Rough figures, taken from calculations and perturbed at random

- orthorhombic HfO2 in Pca2_1, orthorhombic, La–Zr defect pair (La_Hf–Zr_Hf): approximate HSE06 hybrid DFT binding energy of the complex (neutral pair from neutral constituents, energy released on pairing) -0.39 eV